Machine-learning estimates, not calculations

- hexagonal GaN, Mn on Ga's site next to Ta on Ga's site: surrogate HSE06 binding energy (positive if they attract) (between neutral defects) 2.26 eV
- 4H-SiC (space group P63mc), Ga on C's site next to Ti on Si's site: surrogate HSE06 binding energy for E_F pinned at the valence band's top 0.76 eV
- baddeleyite-type HfO2, Cu atom at an interstitial site beside Mn replacing a Hf atom: estimated HSE06 binding energy of the +3 complex 0.1 eV
- β-Ga2O3, Mo on Ga's site next to interstitial H: estimated HSE06 neutral-state association energy 0.1 eV